A fitted model's guesses for materials that may not exist (not calculations).

Sn2Ge3N10 (Cm) was studied in ML-r2SCAN+rVV10, where its shear modulus μ equals 48.3 GPa.
Within ML-RPBE, the (01-11) facet of YB₂Si₂ (P-3m1) is found to have a DFT-RPBE adsorption energy E_ads of H of -0.54 eV.
Within ML-DFT-r2SCAN, HfO₂ covered by crystalline AgIr, with 4.5 O/nm² at the interface (remark: a learned potential made the glass) is found to have a work of adhesion W_ad for rigid separation of 2.30 J m⁻².
Within ML-DFT-r2SCAN, I in the Ni matrix (T = 750 K) is found to have a ΔG_seg (bulk → GB) of -1.31 eV.
Within ML-DFT-r2SCAN, PtO₂ (P-3m1) is found to have a mean linear CTE at 300 K of 7.2 ×10⁻⁶ K⁻¹.
Within an ML model of a dielectric-dependent hybrid + spin-orbit coupling, the KTa₀.₇₅Sb₀.₂₅O₃/KNbO₃ heterojunction on LaSc₀.₅Lu₀.₅O₃(001) (remark: this method failed a lab check) is found to have a VBO (KTa₀.₇₅Sb₀.₂₅O₃ relative to KNbO₃) of -0.35 eV.
Within ML-r2SCAN+rVV10, 1L MoSSe (S side down)/Al(111) is found to have a work of adhesion W_adh for rigid separation of 0.47 J m⁻².
The (101) facet of KMgP (P4/nmm) (from the bulk band edges) was studied in ML-DFT-r2SCAN, where its ionization potential equals 2.86 eV.
Within an ML model of a dielectric-dependent hybrid + spin-orbit coupling, the LaAl₀.₂₅Sc₀.₇₅O₃/La₀.₅Y₀.₅Ga₀.₅Sc₀.₅O₃ heterojunction on SrZr₀.₇₅Sn₀.₂₅O₃(001) (remark: this method failed a lab check) is found to have a CBO (La₀.₅Y₀.₅Ga₀.₅Sc₀.₅O₃ relative to LaAl₀.₂₅Sc₀.₇₅O₃) of 0.15 eV.
WN(0001) [P-6m2] on top of AlInP₂(100) [P-4m2] [zincblende (110)] was studied in ML-r2SCAN+rVV10 (remark: this method failed a lab check), where its work of separation equals 3.48 J m⁻².
1L GaSe/NiAl(110) was studied in ML-r2SCAN+rVV10, where its work of adhesion W_adh for rigid separation equals 0.32 J m⁻².
Within ML-r2SCAN+rVV10, Y(0001) bonded to Ta-terminated TaB₂(0001) (remark: this method failed a lab check) is found to have a work of separation of 3.48 J m⁻².
Cs₂NaHf₆N₉ (P6₃/m) was studied in ML-DFT-r2SCAN, where its ΔE_f equals -1.53 eV per atom.
SbCeH₂Cl₄ (P-6m2) was studied in ML-r2SCAN+rVV10, where its ΔE_f equals -1.40 eV per atom.
O-site C in Li₃SbO₄ (P2/c) (at the allowed chemical potentials that minimize its formation energy) was studied in ML-r2SCAN with HSE06 band edges (remark: further charges may be stable), where its formation energy with the Fermi level at midgap equals 5.14 eV.
The (110) facet of MgSe (F-43m) was studied in ML-r2SCAN+rVV10, where its ionization potential equals 6.48 eV.